Learned estimates of DFT results for possibly hypothetical materials (not simulated directly):

When the Ca0.5Pb0.5Hf0.5Ti0.5O3/lead hafnate interface on SrSnO3(001) is calculated with an ML model of a dielectric-dependent hybrid with spin–orbit coupling (remark: this method failed a lab check), the valence-band edge of Ca0.5Pb0.5Hf0.5Ti0.5O3 above that of PbHfO3 is 0.30 eV.